Machine-learning estimates, not calculations

Crystal  Method  Ideal work of separation [J/m²]
Pmmn Cu3Al(021) on I4/mcm Zr2Ni(211)  surrogate r2SCAN+rVV10  3.58